Calculated results with some random noise added

approximate HSE06 hybrid DFT gives a defect pair of a substitutional Nb impurity at the Hf site and a missing O atom in monoclinic HfO2 (space group P21/c, no. 14) a trap depth Ec − Et (-2/-3) of 0.12 eV.
approximate HSE06 hybrid DFT gives Ge on Si's site next to S on O's site in alpha-quartz SiO2 (space group P3221) (remark: Ge_Si–S_O(+3) may not be converged; the host may rearrange around Ge_Si–S_O(+3)) a trap depth Ec − Et (+3/+1) of 7.04 eV.